Q: What does ML-r²SCAN give for Hf15TcO32 [P1] (temperature: 300)?
A: The mean κ_lat at 300 K with no phonon–isotope scattering (r2SCAN phonon BTE) is 7.9 W m⁻¹ K⁻¹.

Q: What does ML-r²SCAN give for AgAl2Ca2Sn2 [I4/mmm]?
A: The B_0 is 53 GPa.